Properties predicted by machine learning

compound  functional  remark  Ev(first layer) - Ev(second layer) [eV]
In0.25Ga0.75As0.25Sb0.75/In0.1875Al0.8125As0.375Sb0.625 on GaSb(110)  ML-HSE06+SOC  this method failed a lab check  0.42
In0.125Ga0.875As0.6875P0.3125/ZnMgTe (Zn fraction 0.875) interface, pseudomorphic on In0.4375Ga0.5625P(001)  ML-HSE06+SOC  this method failed a lab check  -0.40
InGaAs (In fraction 0.5625)/InPSb (Sb fraction 0.9375) interface, pseudomorphic on In0.375Al0.625As(001)  ML-HSE06+SOC  this method failed a lab check  -1.12
ZnO/InGaN (In fraction 0.375) interface, pseudomorphic on AlN(0001)  ML-HSE06+SOC  this method failed a lab check  -0.33
InGaAs (In fraction 0.125)/Al0.0625Ga0.9375As0.625P0.375 interface, pseudomorphic on GaP0.875Sb0.125(001)  ML-HSE06+SOC  this method failed a lab check  0.34
GaAsSb (Sb fraction 0.8125)/InGaP (In fraction 0.875) interface, pseudomorphic on Al0.375Ga0.625Sb(001)  ML-HSE06+SOC  this method failed a lab check  0.69
In0.4375Ga0.5625Sb/MgSe0.875Te0.125 on AlAs(001)  ML-HSE06+SOC  this method failed a lab check  2.42
InGaP (In fraction 0.5)/AlGaAs (Al fraction 0.0625) interface, pseudomorphic on GaAs(001)  ML-HSE06+SOC  this method failed a lab check  -0.43
CdTe/Hg0.3125Mg0.6875S0.0625Se0.125Te0.8125 interface, pseudomorphic on Zn0.5Cd0.5Te(001)  ML-HSE06+SOC  this method failed a lab check  0.42
In0.5Al0.5Sb/In0.0625Ga0.9375Sb on GaSb(001)  ML-HSE06+SOC  this method failed a lab check  -0.09
SiGe (Ge fraction 0.9375)/SiGe (Ge fraction 0.03125) interface, pseudomorphic on Ge(110)  ML-HSE06+SOC  this method failed a lab check  0.50
Si0.21875Ge0.78125/Si0.34375Ge0.65625 on Si0.75Ge0.25(001)  ML-HSE06+SOC  this method failed a lab check  0.13
Al0.75Ga0.25N/In0.0625Al0.9375N on Al0.6875Ga0.3125N(0001)  ML-HSE06+SOC  this method failed a lab check  0.04
In0.0625Ga0.9375P/Ge on AlAs0.5P0.5(110)  ML-HSE06+SOC  this method failed a lab check  -1.12
In0.125Al0.875As0.0625Sb0.9375/InGaSb (In fraction 0.6875) interface, pseudomorphic on GaSb(001)  ML-HSE06+SOC  this method failed a lab check  -0.58
ZnTe/AlAs0.6875Sb0.3125 on GaSb(001)  ML-HSE06+SOC  this method failed a lab check  -0.14
InAlSb (In fraction 0.0625)/GaAsSb (Sb fraction 0.9375) interface, pseudomorphic on Al0.1875Ga0.8125Sb(110)  ML-HSE06+SOC  this method failed a lab check  -0.35
InGaAs (In fraction 0.5)/AlAsSb (Sb fraction 0.5625) interface, pseudomorphic on GaAs0.5Sb0.5(001)  ML-HSE06+SOC  this method failed a lab check  -0.04
In0.25Ga0.75As0.8125P0.1875/InAlAs (In fraction 0.25) interface, pseudomorphic on GaSb(001)  ML-HSE06+SOC  this method failed a lab check  0.37
GaSb/AlGaSb (Al fraction 0.25) interface, pseudomorphic on InAs(001)  ML-HSE06+SOC  this method failed a lab check  0.11
GaAs/GaAs0.0625P0.9375 on ZnSe0.5625Te0.4375(110)  ML-HSE06+SOC  this method failed a lab check  0.26
AlAsP (P fraction 0.9375)/GaAs interface, pseudomorphic on InP(001)  ML-HSE06+SOC  this method failed a lab check  -0.77
Sn/Si0.28125Ge0.71875 on Si0.25Ge0.75(001)  ML-HSE06+SOC  this method failed a lab check  0.38
MgSTe (Te fraction 0.5625)/AlAsSb (Sb fraction 0.875) interface, pseudomorphic on AlSb(110)  ML-HSE06+SOC  this method failed a lab check  -1.43
InAlP (In fraction 0.8125)/InAs interface, pseudomorphic on InAs0.25P0.75(001)  ML-HSE06+SOC  this method failed a lab check  -0.53
MgSSe (Se fraction 0.0625)/Ge interface, pseudomorphic on GaAs(110)  ML-HSE06+SOC  this method failed a lab check  -2.49
In0.1875Ga0.8125As0.25Sb0.75/GaAs interface, pseudomorphic on GaAs(001)  ML-HSE06+SOC  this method failed a lab check  1.01
SiGe (Ge fraction 0.4375)/SiSn (Sn fraction 0.03125) interface, pseudomorphic on Ge(110)  ML-HSE06+SOC  this method failed a lab check  0.18
In0.125Ga0.875As0.125Sb0.875/Al0.9375Ga0.0625As0.3125Sb0.6875 on InAs(001)  ML-HSE06+SOC  this method failed a lab check  0.51
HgCdTe (Hg fraction 0.1875)/HgCdS (Hg fraction 0.5) interface, pseudomorphic on GaAs(001)  ML-HSE06+SOC  this method failed a lab check  1.45
In0.375Ga0.625As0.5Sb0.5/In0.0625Al0.9375As0.3125Sb0.6875 interface, pseudomorphic on InP(001)  ML-HSE06+SOC  this method failed a lab check  0.31
In0.375Al0.625As0.125P0.875/GaSb interface, pseudomorphic on InAs(001)  ML-HSE06+SOC  this method failed a lab check  -0.92